Estimated by a model fitted to DFT

According to ML-HSE06 hybrid DFT, Cl replacing N next to Ge replacing Ga in α-gallium mononitride has a binding energy of the complex for Fermi level in the middle of the gap (positive = bound) of -1.36 eV.
At the ML-HSE06 hybrid DFT level, Mg on Ge's site next to Mo on Ge's site in diamond-cubic Ge in Fd-3m shows a binding energy of the complex for Fermi level at the valence band maximum (positive = bound) of 1.53 eV.
At the ML-estimated HSE06 hybrid DFT level, Se replacing F next to Si replacing Ca in fluorite calcium difluoride shows a binding energy of the complex for Se_F^{••} + Si_Ca^{••} ⇌ (Se_F-Si_Ca)^{••••} (positive = bound) of 0.27 eV.
According to ML-estimated HSE06 hybrid DFT, Sb replacing Si next to a vacant Si site in 4H-carborundum has a binding energy of the complex for Sb_Si^{•} + Va_Si^{×} ⇌ (Sb_Si-Va_Si)^{•} (positive = bound) of 0.22 eV.
At the surrogate HSE06 hybrid DFT level, C replacing Mo next to the Co interstitial in 2H-moly disulfide in P63/mmc, no. 194 shows a binding energy of the complex for C_Mo′′ + Co_i^{•} ⇌ (C_Mo-Co_i)′ (positive = bound) of 1.59 eV.
According to surrogate HSE06 hybrid DFT, Ca replacing B next to In replacing B in zincblende boron nitride (remark: shallow levels aren't counted) has a (1+/0) donor level above the valence band of 0.79 eV.
At the ML-HSE06 hybrid DFT level, La on Mg's site next to interstitial H in MgO in Fm-3m shows a binding energy of the complex for neutral defects (positive = bound) of 3.29 eV.
According to surrogate r2SCAN meta-GGA, N_i diffusion in cubic gallium monophosphide in F-43m, no. 216 (zinc-blende, -1 charge state) has a migration barrier of 1.45 eV.
According to ML-estimated HSE06 hybrid DFT, As on O's site next to Mg on In's site in bixbyite In2O3 in Ia-3 (remark: shallow levels aren't counted) has a (0/1−) acceptor level below the conduction band of 0.03 eV.
According to surrogate HSE06 hybrid DFT, C on Ti's site next to Ge on Ti's site in tetragonal SrTiO3 in I4/mcm has a binding energy of the complex for neutral defects (positive = bound) of 0.05 eV.
According to estimated HSE06 hybrid DFT, Zr replacing Y next to the Ni interstitial in cubic yttrium sesquioxide (remark: shallow levels aren't counted) has a (2+/1+) double donor level above the valence band of 2.79 eV.
At the ML-predicted HSE06 hybrid DFT level, Te replacing O next to Ti replacing Hf in orthorhombic hafnium(IV) oxide in Pca21, no. 29 shows a binding energy of the complex for Fermi level at the conduction band minimum (positive = bound) of 0.35 eV.